Formula, Space group, Theory, Remark, Result
cesium telluride(111) slab, "Fm3̄m, #225", ML-DFT (r2SCAN), -, ionization potential (IP) 3.04 eV
HfOs on an amorphous Al₂O₃ substrate, -, ML-DFT (r2SCAN), a learned potential made the glass, unrelaxed work of adhesion 3.28 J/m^2